Estimated by a model fitted to DFT

Calculations on a C atom occupying a Ga site paired with interstitial Ni in wurtzite GaN with ML-estimated HSE06 (remark: shallow levels aren't counted) yield a CBM-referenced depth of ε(0/-1) of 0.02 eV. With surrogate HSE, we obtain for vanadium in an interstitial position paired with B at a substitutional site in c-elemental silicon (remark: shallow levels aren't counted) a (0/+) defect level below the bottom of the conduction band of 0.31 eV. With surrogate HSE06, we obtain for Hf on Zr's site next to interstitial Mn in baddeleyite (ZrO2) (remark: shallow levels aren't counted) a E_C − ε(+1/0) of 1.74 eV. Calculations on the Ag_Hf-Sn_Hf pair in monoclinic HfO2 with surrogate HSE06 (remark: shallow levels aren't counted) yield a ε(-1/-2) measured down from the conduction band edge of 3.9 eV. Calculations on the F_O-Na_Al pair in α-Al2O3 (space group R-3c) with ML-HSE06 (remark: shallow levels aren't counted) yield a depth of the 0/-1 level below the CBM of 6.95 eV.